Learned estimates of DFT results

compound, space group, method, energy width ΔE of the hyperbolic window [eV]
GaRhLa₄, "C2/c, No. 15", ML-r2SCAN meta-GGA, 0.00
HgCu₃Se₂S₂, "Pm, No. 6", ML-r2SCAN meta-GGA, 0.00
Hf₄AuB₃, "P6₃/mmc, No. 194", ML-r2SCAN meta-GGA, 0.00
Pd₅Bi₂Co₂VNd₂, "P4/nmm, No. 129", ML-r2SCAN meta-GGA, 0.00
Ni₃Sc₂Si, "R3̄m, No. 166", ML-r2SCAN meta-GGA, 0.00
Ga₂Ba₂Si₂Ge, "C2/m, No. 12", ML-r2SCAN+rVV10, 0.00
CaRu₂NiSc₄, "R3̄m, No. 166", ML-r2SCAN meta-GGA, 0.00
GaMgNi₂, "P4/mmm, No. 123", ML-r2SCAN meta-GGA, 0.00
Bi₂Sn₄N, "I4/mmm, No. 139", ML-r2SCAN+rVV10, 0.00
Co₂ScGeB₂, "C2/m, No. 12", ML-r2SCAN meta-GGA, 0.00
AlFe₃Mn₂, "P4/mmm, No. 123", ML-r2SCAN meta-GGA, 0.00
Y15Cu8Sn3GePd5, Pbam, ML-r2SCAN meta-GGA, 0.00